Machine-learning estimates, not calculations

At the ML-r2SCAN+rVV10 level, R-3m CuGaO2(01-12) on I-42d AgGaS2(101) shows an ideal work of separation of 1 J/m2.

According to ML-r2SCAN+rVV10, cubic Ca3SnO(110) grown on cubic ZnSe(110) has an ideal work of separation of 0.9 J/m2.

At the ML-r2SCAN+rVV10 level, tetragonal Zr3Te(100) grown on tetragonal Pb2ZrTiO6(110) [perovskite (100)] (remark: this method failed a lab check: work of separation) shows an ideal work of separation of 2.5 J/m2.

According to ML-r2SCAN+rVV10, hexagonal MgTe(10-10) grown on tetragonal TeO2(100) has an ideal work of separation of 1 J/m2.

At the ML-r2SCAN+rVV10 level, tetragonal CuAlTe2(110) grown on cubic PbS(110) shows an ideal work of separation of 0.9 J/m2.

According to ML-r2SCAN+rVV10, monoclinic TaAs2(20-1) grown on hexagonal LaCu2(10-11) has an ideal work of separation of 2.5 J/m2.

According to ML-r2SCAN+rVV10, orthorhombic SrSn(010) grown on monoclinic NbAs2(20-1) has an ideal work of separation of 1.3 J/m2.

At the ML-r2SCAN+rVV10 level, cubic LuPd(110) grown on tetragonal BaTiO3(110) (remark: this method failed a lab check: work of separation) shows an ideal work of separation of 1.8 J/m2.

At the ML-r2SCAN+rVV10 level, cubic Co2FeAl(111) grown on trigonal SrZn2P2(0001) (remark: this method failed a lab check: work of separation) shows an ideal work of separation of 3 J/m2.

At the ML-r2SCAN+rVV10 level, cubic Nb3Au(111) grown on rhombohedral SbI3(0001) (remark: this method failed a lab check: work of separation) shows an ideal work of separation of 1.8 J/m2.

According to ML-r2SCAN+rVV10, cubic BaS(100) grown on tetragonal Ca4Sb2O(001) has an ideal work of separation of 1 J/m2.

According to ML-r2SCAN+rVV10, orthorhombic Ga(001) grown on cubic BP(100) (remark: this method failed a lab check: work of separation) has an ideal work of separation of 2.4 J/m2.

At the ML-r2SCAN+rVV10 level, tetragonal NbGa3(112) grown on tetragonal NdSF(001) (remark: this method failed a lab check: work of separation) shows an ideal work of separation of 1.1 J/m2.

At the ML-r2SCAN+rVV10 level, cubic Pd(111) grown on trigonal SiO2(01-11) (remark: this method failed a lab check: work of separation) shows an ideal work of separation of 1.6 J/m2.

At the ML-r2SCAN+rVV10 level, P63/mmc Pm(0001) on Fm-3m Ar(110) (remark: this method failed a lab check: work of separation) shows an ideal work of separation of 0.2 J/m2.

At the ML-r2SCAN+rVV10 level, I4/mmm ZrH2(101) on Fm-3m MgS(100) (remark: this method failed a lab check: work of separation) shows an ideal work of separation of 0.7 J/m2.

According to ML-r2SCAN+rVV10, cubic CoAl(100) grown on cubic ThRh3(100) has an ideal work of separation of 6.5 J/m2.

At the ML-r2SCAN+rVV10 level, cubic PrB6(111) grown on hexagonal NbGe2(0001) shows an ideal work of separation of 2.3 J/m2.

At the ML-r2SCAN+rVV10 level, hexagonal AuSn(10-11) grown on tetragonal BAsO4(100) (remark: this method failed a lab check: work of separation) shows an ideal work of separation of 0.5 J/m2.

At the ML-r2SCAN+rVV10 level, P4/nmm SrHBr(001) on P2/c ZnWO4(010) shows an ideal work of separation of 0.3 J/m2.

At the ML-r2SCAN+rVV10 level, cubic Cu(110) grown on orthorhombic BaCO3(001) (remark: this method failed a lab check: work of separation) shows an ideal work of separation of 0.5 J/m2.

At the ML-r2SCAN+rVV10 level, P41212 SiO2(101) on Fddd InOF(100) shows an ideal work of separation of 2.5 J/m2.

According to ML-r2SCAN+rVV10, Al(001) deposited on Ga2O3(0001) (corundum structure) (remark: this method failed a lab check: a work of adhesion's change between two substrates) has an ideal work of separation of 1.6 J/m2.

At the ML-r2SCAN+rVV10 level, cubic TmMg(110) grown on SiO2(110) [I-42d] (remark: this method failed a lab check: work of separation) shows an ideal work of separation of 2.8 J/m2.